- c-BN(110)/Pt$_{3}$Sn interface: ML-r²SCAN with HSE06 band edges (remark: this method failed a lab check) n-type SBH 2.79 eV
- VPt on InAlP2(001): ML-r²SCAN with HSE06 band edges (remark: this method failed a lab check) n-type SBH 1.10 eV